Estimated by a model fitted to DFT

P-3m1 PtSe2(0001) on Fd-3m LaRu2(111) was studied in surrogate r2SCAN+rVV10, where its interface separation energy equals 1.7 J/m².

Within surrogate r2SCAN+rVV10, P63/mmc AuSn(10-11) on P-6m2 TaN(10-10) is found to have an interface separation energy of 1 J/m².

Within surrogate r2SCAN+rVV10, Fm-3m ScSb(100) on Pm-3m LaPb3(110) is found to have an interface separation energy of 1 J/m².

Fm-3m ScB12(110) on Fm-3m Au(100) was studied in surrogate r2SCAN+rVV10, where its interface separation energy equals 2.9 J/m².

Within surrogate r2SCAN+rVV10, a film of SrZrN2(10-14) (R-3m) on Rb2O(110) (Fm-3m) is found to have an interface separation energy of 0.7 J/m².

Fm-3m Ni(110) on R-3m Pt2Te3(0001) was studied in surrogate r2SCAN+rVV10, where its interface separation energy equals 2.2 J/m².

Cu(001) on TiSi(210) (FeB structure) was studied in surrogate r2SCAN+rVV10 (remark: this method has passed no lab check, and failed one on pairs that react), where its work of interfacial separation per unit area equals 3.2 J/m².

Within surrogate r2SCAN+rVV10, a film of Ga2AsP(100) (P-4m2) [zincblende (110)] on Ca3SiO(100) (Pnma) is found to have an interface separation energy of 1.4 J/m².